Estimates, from a fitted model

# ML-estimated energy gap [eV]
EuBi₂S₄ is 1.0
Cs2In1.98K0.02I6 is 1.8
Zn₀.₇₇Cd₂.₂₃P₂ is 0.9
Rb₂TeSe₃ is 1.7
Fe₀.₁₅Ga₁.₈₅Se₂O₇ is 3.4
AgBO2 is 3.0
La4OsBr4 is 0.56
Pr1.4Nd0.6ZrSe5 (Pnma) is 1.0
K₆Ta₃.₁Nb₀.₉S₂₂ is 1.9
Ba₂AlBO₅ is 5.3
RbGa₇Se₁₁ is 2.4
LaEuSe3O12 is 3.6
KBaGaS3 is 3.7
Sn₂MoO₅ is 2.3
Ge₀.₀₃Si₀.₉₇O₂ is 8.4
RbTaAg2Se4 is 2.0
Rb3CeF6 is 4.1
Ge₂S₃ is 2.4
Sr0.15Ba0.85Mn3P3O12 is 2.1
NaGaC₂S₅ is 3.0
CoV₂Se₇ is 0.48
TlI₀.₀₈Br₀.₉₂ is 2.7
Cs₀.₀₅Ga₂Ag₁.₉₅Se₃S (C2) is 2.0
Sr₃Pt₂O₇ is 1.9